compound & functional & remark & work per unit area to separate the interface into two free surfaces [J/m²] \\
\hline
C54 RuAl2(001)/orthorhombic Sr2PdO3(001) stack & ML-r2SCAN+rVV10 & this method failed a lab check & 1.2 \\
orthorhombic Ca2Sn(100)/cubic TiN(100) stack, coincidence cell 2 & ML-r2SCAN+rVV10 & this method failed a lab check & 0.9 \\
CsCl-type YAg(110)/rhombohedral YOF(0001) stack & ML-r2SCAN+rVV10 & this method failed a lab check & 0.7 \\
tetragonal Pt2Si(100)/tetragonal CuInSe2(110) stack & ML-r2SCAN+rVV10 & this method failed a lab check & 1.3 \\
trigonal Ti3O(0001)/tetragonal TlInSe2(100) stack, coincidence cell 2 & ML-r2SCAN+rVV10 & this method failed a lab check & 2.5 \\
CrB-type TaB(001)/rhombohedral MgTiO3(0001) stack & ML-r2SCAN+rVV10 & this method failed a lab check & 1.9 \\
cubic perovskite RbGeI3(110)/monoclinic TaON(111) stack & ML-r2SCAN+rVV10 & this method failed a lab check & 0.4 \\
F-43m GaP(110) on Pnma Ni2Si(100) & ML-r2SCAN+rVV10 & this method failed a lab check & 2.3 \\
orthorhombic Cs2S3(110)/rhombohedral CdCl2(0001) stack, coincidence cell 2 & ML-r2SCAN+rVV10 & this method failed a lab check & 0.1 \\
Cmc21 Sr2Nb2O7(010) on Fm-3m Cu(110), fit 3 & ML-r2SCAN+rVV10 & this method failed a lab check & 1.1 \\
B2 SmRh(100)/hexagonal WC(10-10) stack & ML-r2SCAN+rVV10 & this method failed a lab check & 4.5 \\
R-3m MoB2(10-14) on P42/mnm RuO2(110), fit 2 & ML-r2SCAN+rVV10 & this method failed a lab check & 2.9 \\
P4/mbm Hf3Si2(100) on Fddd TiGe2(010) & ML-r2SCAN+rVV10 & this method failed a lab check & 3.2 \\
orthorhombic HfTe5(010)/tetragonal MgH2(100) stack & ML-r2SCAN+rVV10 & this method failed a lab check & 0.2 \\
body-centered cubic Ta(111)/Ba3Ga2Se6(001) (I4/mmm) stack & ML-r2SCAN+rVV10 & this method failed a lab check & 2.0 \\
cubic InP(110)/trigonal Ge2Sb2Te5(0001) stack & ML-r2SCAN+rVV10 & this method failed a lab check & 0.3 \\
face-centered cubic Al(110)/rhombohedral CrGeTe3(0001) stack & ML-r2SCAN+rVV10 & this method failed a lab check & 0.6 \\
tetragonal Th2N2Te(103)/chalcopyrite CuInTe2(110) stack & ML-r2SCAN+rVV10 & this method failed a lab check & 0.7 \\
tetragonal NbPd3(001)/cubic Si(110) stack & ML-r2SCAN+rVV10 & this method failed a lab check & 3.9 \\
tetragonal Cu2WS4(001)/orthorhombic YGe(111) stack & ML-r2SCAN+rVV10 & this method failed a lab check & 0.8 \\
trigonal Ni2In3(0001)/TiSi2(001) (Fddd) stack & ML-r2SCAN+rVV10 & this method failed a lab check & 2.3 \\
body-centered cubic Li(110)/cubic Mg2Sn(110) stack & ML-r2SCAN+rVV10 & this method failed a lab check & 1.3 \\
tetragonal KN3(112)/matlockite-type BaHCl(101) stack, coincidence cell 4 & ML-r2SCAN+rVV10 & this method failed a lab check & 0.5 \\
tetragonal ZnSnP2(110)/hexagonal PtSb(10-10) stack & ML-r2SCAN+rVV10 & this method failed a lab check & 1.1 \\